Surrogate-model predictions

At the surrogate DFT-r2SCAN level, As migration by the interstitial mechanism in SiC (space group F-43m) (3C, charge -1) shows a migration barrier of 1.89 eV.
At the ML-estimated DFT-HSE06 level, Cl on Si's site next to interstitial vanadium (V, which isn't a vacancy) in diamond cubic Si (space group Fd-3m) (remark: shallow levels aren't counted) shows a transition level above valence band (+2/+1) of 0.37 eV.